Values estimated by a neural network for materials that may not exist (not first-principles results):

Formula, Symmetry, Method, Formation energy with spin-orbit coupling [eV/atom]
Ti₄Hf₄Pt, No. 69, ML-r2SCAN meta-GGA, -0.21
Fr₉Y₂BiBr₁₈, No. 198, ML-r2SCAN+rVV10, -1.89